Predictions of a model fitted to DFT for materials that may not exist.

According to ML-r2SCAN, averaged at 300 K, over all directions, orthorhombic Lu₂YN₃ [Immm, orthorhombic] has a ⟨mh*⟩ of 0.46 m₀.
At the ML-r2SCAN+U level, Zn6FeRhO9 [P63/mmc] shows an effective mass of a hole (m*h) of 4.6 m₀.
At the ML-HSE06+SOC level, In₀.₅₆₂₅Al₀.₃₁₂₅Ga₀.₁₂₅P/In₀.₈₁₂₅Al₀.₁₈₇₅As₀.₃₁₂₅Sb₀.₆₈₇₅ on a (001) InP substrate (remark: this method failed a lab check) shows a conduction band discontinuity ΔEc (positive if higher in In₀.₈₁₂₅Al₀.₁₈₇₅As₀.₃₁₂₅Sb₀.₆₈₇₅) of -0.24 eV.
At the ML-DFT (r2SCAN) level, Mn9TeSe4S2O2 [Cc] shows a r2SCAN-calculated ε_inf of 6.37.
According to ML-DFT (r2SCAN), tetragonal Ti₅TcO₁₂ [P-42₁m, tetragonal] has a formation energy from the elements of -3.03 eV atom⁻¹.
At the ML-HSE06+SOC level, In₀.₆₂₅Ga₀.₃₇₅As/GaAs₀.₈₁₂₅P₀.₁₈₇₅ on a (001) In₀.₃₇₅Al₀.₆₂₅As substrate (remark: this method failed a lab check) shows a conduction band discontinuity ΔEc (positive if higher in GaAs₀.₈₁₂₅P₀.₁₈₇₅) of 0.45 eV.
According to ML-r2SCAN with HSE06 band edges, a Nb₃Pt/AlGaN₂(10-10) Schottky contact (remark: this method failed a lab check) has a φBn of 1.76 eV.
At the ML-DFT (r2SCAN) level, a-Fe₅₈B₁₈Ni₁₁Si₁₃ (remark: a learned potential made the glass) shows a mass density of 7.02 g/cm3.
At the ML-r2SCAN+rVV10 level, monoclinic La₅Al₂Se₂ [P2₁/m, monoclinic] shows a plasma energy of 1.59 eV.
At the ML-r2SCAN+rVV10 level, amorphous Si59Fe23Ca9P9 oxynitride with 24% N (remark: a learned potential made the glass) shows a mass density of 3.05 g/cm3.
According to ML-DFT (r2SCAN), Sr2Mg2ZrSi3O12 [I41/acd] has an estimated energy band gap of 4.97 eV.
At the ML-DFT (r2SCAN) level, V_Ni⁰ in tetragonal NiRh₄CuGa₂ [P4/mmm, tetragonal] (nickel-rich environment) shows a defect formation energy of 1.30 eV.
According to ML-HSE06+SOC, MgS₀.₅Se₀.₅/Ge on a (001) Si₀.₆₈₇₅Ge₀.₃₁₂₅ substrate (remark: this method failed a lab check) has a conduction band discontinuity ΔEc (positive if higher in Ge) of -0.27 eV.
At the ML-r2SCAN+rVV10 level, the single-layer SnS₂/Re(0001) interface shows an unrelaxed separation energy per unit area of 6.51 J/m2.
At the ML-DFT (r2SCAN) level, monoclinic Ac₂Pt₂O₇ [Cc, monoclinic] shows a static dielectric constant κ of 17.2.
According to ML-DFT (r2SCAN), monoclinic La₈Fe₂Ni₁₄Ge₁₀C [Pm, monoclinic] has a plasma energy of 1.69 eV.